This document contains no calculations or measurements, only machine-learned estimates of what each named method would give. Some random noise has been added.

Based on ML-predicted r2SCAN+rVV10, the work of separation after relaxation for Mo(110) bonded to tetragonal zirconia-type ZrO2(001) with B at a coverage of 0.38 ML in between (remark: this method failed a lab check: a work of adhesion's change between two substrates) is estimated at 1.95 J/m².
ML-predicted r2SCAN | the Mo_i defect where Tl meets SiGe(001) (remark: an idealized interface) | segregation energy (dopant energy at the best interface site minus that inside the semiconductor) | -0.5 eV
Entry for interstitial Fe trapped by a vacancy with three Sb on neighbouring lattice sites in Si (Fd-3m) (remark: all defects neutral): ML-predicted HSE06 incremental interstitial binding energy = 2.1 eV.
ML-predicted r2SCAN dopant segregation energy for a substitutional S atom at the interface of Ge(001) with an overlayer of La (remark: an idealized interface): about -5.3 eV.
In ML-predicted r2SCAN, the interfacial segregation energy (energy at the preferred interface site, taking the semiconductor interior as zero) associated with an extra N atom between lattice sites at the interface that Si(001) forms with amorphous Al0.6Nd0.4O1.5 (remark: an idealized interface; a learned potential made the glass) is -1.9 eV.
[ML-predicted r2SCAN+rVV10] The relaxed separation energy per unit area for Sn(100) in contact with rock salt-type VC(001) across an interface containing 5.2 Cl atoms per square nanometre (remark: this method has passed no lab check, and failed one on pairs that react) is about 0.8 J/m².
The entry for substitutional Zn on the Ge site as a nearest neighbour of P substituting for O in quartz-type GeO2 records the ML-predicted HSE06 neutral-state binding energy as 4.79 eV.
In the ML-predicted r2SCAN description of interstitial W where Cu3Se2 meets Si(001) (remark: an idealized interface), the bulk-to-interface transfer energy (dopant energy at the best interface site minus that in the semiconductor) is -0.81 eV.
System: the nearest-neighbour configuration of an extra Cl atom between lattice sites and substitutional P in germanium; functional: ML-predicted HSE06; defect-pair binding energy (all species neutral, positive for attraction): 0.4 eV.
Based on ML-predicted HSE06, the defect-defect binding energy for a defect pair in ZnS with H occupying one S site next to one Cl atom in place of a host S atom (remark: all defects neutral) is estimated at 1.6 eV.
The short answer is that the ML-predicted HSE06 pair binding energy for the Zn-on-Mo substitution paired with Sb substituting for S at nearest-neighbour distance in monolayer MoS2 (remark: all defects neutral) is 0.69 eV.
Our ML-predicted HSE06 estimate of the binding energy (energy released when two neutral defects form a neutral pair) for Nb on the Mo sublattice and Al on the Mo sublattice on neighbouring sites in monolayer MoS2 is 0.72 eV.
With exchange and correlation described by ML-predicted r2SCAN, the bulk-to-interface transfer energy (dopant energy at the best interface site minus that in the semiconductor) for interstitial O at the plane of contact between NbB2 (AlB2 type) and Si(110) (remark: an idealized interface) is -0.43 eV.
Estimated interfacial work of separation for the Pt(111)/fluorite-type CaF2(111) interface after the addition of 0.62 ML of Cl (remark: not checked against measurements) (ML-predicted r2SCAN): about 0.0 J/m².
For reference, the ML-predicted HSE06 sequential binding energy (energy with which the preformed neutral cluster holds one further neutral interstitial) for the Cr interstitial trapped by a monovacancy with three Si substituted in its first shell in Ge (Fd-3m) is 3.8 eV.
For the relaxed adhesion energy (work per area to split the interface, minimized over which surface keeps the impurity) of Al3Sc(111) on Al-ended 211 MAX-type Ta2AlC(0001) with H at a dose of 5.7e14 cm^-2 trapped beneath the film (remark: this method has passed no lab check, and failed one on pairs that react), ML-predicted r2SCAN+rVV10 yields about 1.94 J/m².
For P at a site normally held by Ge at the interface that Ge(111) forms with Pd2Si (remark: an idealized interface), the best-site segregation energy (interface minus semiconductor interior) at the ML-predicted r2SCAN level of theory is -1.33 eV.
Method: ML-predicted HSE06; property: defect-pair binding energy; structure: Te substituting for O with the C_i defect as its nearest neighbour in cuprite Cu2O (remark: all defects neutral); value: about 0.16 eV.
